Estimates, from a fitted model

ML-estimated characteristic Debye temperature [K]
ScFe₆Sn₆: 356
LaOs₄V₁₂: 370
Na4TeO6N2: 323
SiTaCr: 440
Zr₂.₄₂Ni₂Sn₀.₅₈: 313
Ti₁.₉Ni₂Sn₁.₁: 372
Ti0.504Cr0.336Zr0.22Al0.94: 525
SrSn₄Ir₂: 218
LiNiP: 412
Ti₀.₉₆Ga₀.₀₄: 404
ZrPt₁.₇₈₆Ir₀.₀₉₄Sn: 198
Zn₀.₉₈Fe₀.₀₂O: 422
SrAg₂SnSe₄: 164
ScV₄Br: 350
Cr₀.₄₈Os₀.₅₂: 431
Na₂Cd₄FeAs₄: 196